Calculated results with some random noise added

When the nearest-neighbour pair of C substituting for S and O at a site normally held by S in 2H-WS2 (P63/mmc) is calculated with approximate HSE06, the binding energy (positive if they attract) (C_S(-2) + O_S(0) → C_S–O_S(-2)) is 0.57 eV. When the Ti_Ga-V_Ga pair in β-Ga2O3 is calculated with approximate HSE06 (remark: v_Ga can rearrange into a lower defect), the pair binding energy (Ti_Ga(+1) + v_Ga(-1) → Ti_Ga–v_Ga(0)) is 0.98 eV. When carbon substituting for nitrogen paired with a F_N substitution in wurtzite GaN is calculated with approximate HSE06, the complex binding energy with E_F at mid-gap is 1.12 eV. When a vacant Hf site and an extra H atom between lattice sites on neighbouring sites in HfZrO4 (Pc) (an ordered alloy) is calculated with approximate HSE06 (remark: the host may rearrange around v_Hf–H_i(0); the host may rearrange around v_Hf(-1); v_Hf can rearrange into a lower defect), the binding energy (attraction positive) for v_Hf(-1) + H_i(+1) → v_Hf–H_i(0) is 1.35 eV. We ran approximate HSE06 on a complex of Y occupying one Zr site and Ga substituting for Zr at nearest-neighbour separation in monoclinic ZrO2 (remark: the host may rearrange around Ga_Zr–Y_Zr(0)) and found that its binding energy of the neutral pair is 1.13 eV. When Ga substituting for Cd paired with a single As atom replacing Te at nearest-neighbour distance in zinc-blende CdTe (F-43m) is calculated with approximate HSE06, the pair binding energy (As_Te(-1) + Ga_Cd(+1) → As_Te–Ga_Cd(0)) is 0.9 eV. When a complex of an interstitial H atom and a single Re atom replacing W at nearest-neighbour separation in bulk 2H-WSe2 is calculated with approximate HSE06 (remark: the donor level of Re_W is probably too deep), the binding energy when E_F lies at the valence band's top is -0.61 eV. We ran approximate HSE06 on a complex of Lu at a Hf site and a Sc atom occupying a Hf site in monoclinic HfO2 (P21/c) (remark: the host may rearrange around Lu_Hf–Sc_Hf(+1); the host may rearrange around Sc_Hf(+1)) and found that its binding energy (positive if they attract) (Lu_Hf(0) + Sc_Hf(+1) → Lu_Hf–Sc_Hf(+1)) is 1.24 eV. We ran approximate HSE06 on one O atom in place of a host N atom with H at an interstitial site as its nearest neighbour in h-BN and found that its binding energy (positive if they attract) (O_N(+1) + H_i(-1) → O_N–H_i(0)) is 2.3 eV. When an empty Zn lattice site paired with Al occupying one Zn site at nearest-neighbour distance in zinc-blende ZnS is calculated with approximate HSE06 (remark: the host may rearrange around Al_Zn–v_Zn(+1)), the binding energy for Al_Zn(+1) + v_Zn(0) → Al_Zn–v_Zn(+1) is 0.4 eV. When substitutional aluminum on the silicon sublattice next to carbon replacing a silicon atom in β-Si3N4 (P63/m) is calculated with approximate HSE06, the complex binding energy, Al_Si(-1) + C_Si(-2) → Al_Si–C_Si(-3) is -0.83 eV. When a nearest-neighbor pair of a Li_Zn substitution and an Al_Zn substitution in crystalline InGaZnO4, with Ga and Zn ordered in rows is calculated with approximate HSE06, the equilibrium binding energy at the valence band's top is -0.06 eV. We ran approximate HSE06 on the In_Sn-Sb_Sn pair in rutile SnO2 (P42/mnm) and found that its defect-pair binding energy for In_Sn(-1) + Sb_Sn(+1) → In_Sn–Sb_Sn(0) is 0.53 eV. We ran approximate HSE06 on substitutional Te on the As site next to the Al monovacancy in cubic AlAs (remark: v_Al can rearrange into a lower defect) and found that its binding energy for E_F pinned at the conduction band's bottom is 1.51 eV. We ran approximate HSE06 on Sr substituting for La next to Zr at a site normally held by La in hexagonal La2O3 (P-3m1) and found that its binding energy (positive if they attract) (Sr_La(-1) + Zr_La(-1) → Sr_La–Zr_La(-2)) is 0.02 eV. We ran approximate HSE06 on germanium on the aluminum site next to interstitial hydrogen in wurtzite AlN (P63mc) and found that its binding energy (positive if they attract) (between neutral defects) is 3.4 eV. When interstitial F with S substituting for O as its nearest neighbour in α-quartz SiO2 (P3221) is calculated with approximate HSE06 (remark: F_i can rearrange into a lower defect), the binding energy (positive if they attract) (S_O(0) + F_i(-1) → S_O–F_i(-1)) is 0.66 eV. We ran approximate HSE06 on O on C's site next to P on C's site in C (Fd-3m) and found that its energy lowering upon pairing, O_C(+1) + P_C(+1) → O_C–P_C(+2) is -0.63 eV. We ran approximate HSE06 on the Si_In substitutional defect in the first coordination shell of W at a site normally held by In in bixbyite In2O3 and found that its binding energy for all-neutral constituents is -0.32 eV. When the N_C-O_i pair in 4H-SiC is calculated with approximate HSE06, the binding energy (positive if they attract) (between neutral defects) is 0.98 eV. When the nearest-neighbour pair of an empty Ga lattice site and Te on the As sublattice in CuAu-I ordered InGaAs2 (P-4m2) (an ordered alloy) is calculated with approximate HSE06 (remark: v_Ga can rearrange into a lower defect), the pair binding energy (Te_As(+1) + v_Ga(-2) → Te_As–v_Ga(-1)) is 1.07 eV. We ran approximate HSE06 on the Al_Zn-Cl_O complex in wurtzite ZnO and found that its complex binding energy with E_F at the valence band's top is -1.07 eV. We ran approximate HSE06 on substitutional Si on the Ga site in the first coordination shell of an empty As lattice site in cubic GaAs (remark: Si_Ga–v_As can rearrange into a lower defect; v_As can rearrange into a lower defect) and found that its complex binding energy for total charge 0 is 0.71 eV. We ran approximate HSE06 on the first-neighbour pair formed by an empty N lattice site and O occupying one N site in orthorhombic Si2N2O (remark: v_N(+3) can rearrange into a lower defect; v_N can rearrange into a lower defect) and found that its binding energy evaluated at the valence band's top is -1.46 eV.